Estimated by a model fitted to DFT

Q: What does ML-estimated r2SCAN+rVV10 give for an I4/mmm In(110)/R3̄m LaCuO₂(112̄0) stack (remark: this method failed a lab check: work of separation)?
A: The separation work is 0.7 J/m^2.

Q: What does ML-estimated r2SCAN+rVV10 give for P6/mmm AlB2(0001) on R-3m SrUO4(01-12) (remark: this method failed a lab check: work of separation)?
A: The separation work is 2 J/m^2.

Task: estimate the ML-estimated r2SCAN+rVV10 result for a Fm3̄m TiN(100)/R3̄c LaCuO₃(112̄0) stack.
Answer: separation work 3.6 J/m^2

Q: What does ML-estimated r2SCAN+rVV10 give for a C2/m Nb₂Se(100)/Immm Ti₃B₄(001) stack?
A: The separation work is 2.7 J/m^2.